At the ML-r2SCAN shifted to the HSE06 gap level, lead aluminum tantalum oxide (Pb4AlTa3O13) (R3m) shows a n_o(589 nm) of 2.4.

According to ML-r2SCAN, Pu3Zn6NiGe5Pt3 (P2/m) has a 550 nm reflectance of 50 %.

According to ML-r2SCAN, a (100)-oriented BaCaHgTeO6 surface (P-1) has a position of filled surface states above the valence band edge of 0.45 eV.

According to ML-r2SCAN, the Sr-Zn-Pt compound SrZn11Pt (C2/m) has a real relative permittivity (n² − k²) at 633 nm of -16.

At the ML-PBEsol level, Ta8Al3Si7B4 (R-3m) shows an E-modulus of 304 GPa.

According to ML-r2SCAN, the Ti-Be compound TiBe6 (I4/mmm) has a ratio of absorption cross-section to particle volume for a small sphere suspended in water at wavelengths of 700 to 1350 nm of 6.3 μm²/μm³.

At the ML-r2SCAN+rVV10 level, NbTe3Ir3O20 (P-62m) shows a volume magnetization μ_0M of 0.01 T.

According to ML-r2SCAN, lithium hafnium telluride (Li4HfTe4) (I-42m) (at 300 K) has a coherences' conductivity κ_C as a percentage of total lattice thermal conductivity of 6.

According to ML-r2SCAN, the (110) surface of CaNiCu2 (Cmcm) has a mean tensile surface stress (τ_11 + τ_22)/2 of 1.1 N/m.

According to ML-r2SCAN, barium chromium nickel phosphide (BaCrNiP2) (I-4m2) has a bulk modulus of 71 GPa.

According to ML-r2SCAN+rVV10, yttrium cadmium telluride (Y2CdTe4) (Fd-3m) (at 300 K) has a median group velocity v_g of the heat carriers of 1.6 km s⁻¹.

According to ML-r2SCAN, holmium nickel boride (Ho2Ni3B6) (Cmmm) has a 550 nm reflectance of 55 %.

According to ML-r2SCAN, scandium chromium manganese carbide (ScCrMnC2) (C2/m) has a longitudinal acoustic velocity of 7.3 km s⁻¹.

According to ML-r2SCAN, manganese rhodium silicide (MnRhSi4) (R-3m) has an E-modulus of 110 GPa.

At the ML-r2SCAN level, V4SnGe2 (R-3m) shows an ε_2^inter(0.75 eV) of 36.

According to ML-r2SCAN, the Mg-Ti-Sn compound Mg3Ti4Sn4 (C2/m) has an ε_2^inter(0.5 eV) of 38.

At the ML-r2SCAN shifted to the HSE06 gap level, rubidium potassium ruthenium oxide (Rb3KRu2O8) (P-3m1) shows an optical absorption coefficient for vertical transitions at a wavelength of 589 nm of 0 per μm.

According to ML-r2SCAN+rVV10, indium gallium sulfide (InGa2S4) (P1) has an n-type DOS effective mass of 1.5 m₀.

According to ML-r2SCAN shifted to the HSE06 gap, Sm8AlGaAs2S18 (Pm) (remark: 4f levels left out) has an estimated absorption edge offset above E_g of 0.24 eV.

At the ML-r2SCAN level, calcium lanthanum scandium phosphide (Ca5La6Sc4P15) (R3m) shows a universal anisotropy of 0.3.

At the ML-r2SCAN+rVV10 level, I-42m Cu2CdSnS4(001) on Pnnm RuP2(101) shows a shortest distance across the interface of 2.2 Å.

At the ML-r2SCAN level, Sc2O2(O2) (Amm2) shows a c-axis electron effective mass of 2.1 m₀.

At the ML-r2SCAN level, Co4Mg5Ge (C2/m) shows a daylight transmittance of a 10 nm film of 27 %.

At the ML-r2SCAN level, Cr7Ga8Te8S6 (Pmmm) shows a current spin polarisation P of 0 %.

At the ML-PBEsol level, nickel trialuminide (NiAl3) (Pnma) shows an electronic DOS g(E_F) of 0.29 per eV per atom.

At the ML-r2SCAN+rVV10 level, the Mo-terminated Mo2B(001) (CuAl2 type)–Co(0001) interface shows an interfacial distance of 2.1 Å.

According to ML-HSE06 + SOC, the CdTe/ZnMgTe (Zn content 43.75%) interface (substrate: Zn0.75Cd0.25Te(001)) has an estimated band gap of Zn0.4375Mg0.5625Te of 2.5 eV.

At the ML-r2SCAN level, HgPd(AsO4)2 (C2/m) shows a r2SCAN gap without SOC of 1.3 eV.

At the ML-r2SCAN level, Y3MgCuNi2In2 (Amm2) shows a bulk modulus of 82 GPa.

According to ML-r2SCAN, Ca3CrNb3N8 (R-3m) has a bulk modulus of 178 GPa.

At the ML-r2SCAN level, Mg7Co10Os4Pd7Au7 (P-4m2) shows an elastic constant C66 of 53 GPa.

According to ML-r2SCAN, platinum oxide (PtO3) (R-3c) has an opaque-surface solar absorptance α_sol of 58 %.